Machine-learning estimates, not calculations

Formula	Symmetry	Case	Method	Remark	Result
zinc-blende ZnSe	-	single Mo atom replacing Zn paired with Li substituting for Zn at nearest-neighbour distance	estimated HSE06	-	binding energy for Li_Zn(-1) + Mo_Zn(0) → Li_Zn–Mo_Zn(-1) 0.09 eV
zinc-blende GaP	-	Cl on P's site next to interstitial Ni	ML-estimated HSE06	shallow levels aren't counted	transition level for +1/0 relative to the VBM 1.49 eV
4H-SiC	-	N in place of one C atom next to a Cr atom at an interstitial site	ML-HSE06	-	binding energy for all-neutral constituents 1.27 eV
HfZrO4	Pc	complex of barium at a hafnium site and a zirconium atom at an interstitial site, an ordered alloy	surrogate HSE06	-	binding energy (positive if they attract) (Fermi level at the host's own trapped hole's level) -0.46 eV
CuAu-type InGaAs2	-	W on Ga's site next to interstitial Cl, an ordered alloy	surrogate HSE06	shallow levels aren't counted	+2/+1 ionization level above the VBM 0.04 eV
alpha-quartz SiO2	P3221	Cd on the Si site next to F in place of one O atom	ML-predicted HSE06	-	neutral-state association energy 6.6 eV
SrTiO3	-	Se_O + V_O complex, q = +2, tetragonal	ML-predicted HSE06	-	migration barrier 1.84 eV
wurtzite AlN	-	Sc substituting for Al next to a Mn_i interstitial	surrogate HSE06	-	binding energy (positive if they attract) (Sc_Al(0) + Mn_i(-1) → Sc_Al–Mn_i(-1)) 0.65 eV